LaS6Y3 (P2_1/m, monoclinic), S interstitial migration, path: the easiest; ML-r²SCAN+rVV10 on a learned potential's paths; barrier height for migration: 0.6 eV
HfS2 (Pca2_1, orthorhombic), S vacancy diffusion, ion charge: -2, path: the easiest; ML-r²SCAN on a learned potential's paths; barrier height for migration: 1.4 eV
Ba5As3F (I4/mcm), F migration by the vacancy mechanism, charge: -1, path: the easiest; ML-HSE06 on a learned potential's paths; barrier height for migration: 1.8 eV
InGaWO6 (P-31c), W migration by the vacancy mechanism, charge: 2, path: the easiest; ML-r²SCAN on a learned potential's paths; barrier height for migration: 3.0 eV
Sc4Rh (I4/m), Rh migration by the vacancy mechanism, path: the easiest; ML-r²SCAN on a learned potential's paths; barrier height for migration: 2.0 eV
BeCd3Se4 (I-42m, tetragonal), Be interstitial migration, ion charge: 2, path: the easiest; ML-HSE06 on a learned potential's paths; barrier height for migration: 1.0 eV
MoPt (I4_1/amd, tetragonal), Pt vacancy diffusion, path: the easiest; ML-r²SCAN on a learned potential's paths; barrier height for migration: 1.9 eV
AlIr (P2_13, cubic), Al vacancy diffusion, path: the easiest; ML-r²SCAN on a learned potential's paths; barrier height for migration: 1.4 eV
Ba4Ge3TiO12 (I4mm), Ba migration by the vacancy mechanism, charge: 2, path: the easiest; ML-r²SCAN on a learned potential's paths; barrier height for migration: 4.0 eV
AlTe2Tl (I-42d, tetragonal), Al vacancy diffusion, ion charge: 1, path: the easiest; ML-r²SCAN on a learned potential's paths; barrier height for migration: 1.0 eV
BeCd3S4 (I-42m, tetragonal), Be interstitial migration, ion charge: 2, path: the easiest; ML-HSE06 on a learned potential's paths; barrier height for migration: 1.3 eV
NbNi2 (I4/mmm, tetragonal), Ni interstitial migration, path: the easiest; ML-r²SCAN on a learned potential's paths; barrier height for migration: 0.4 eV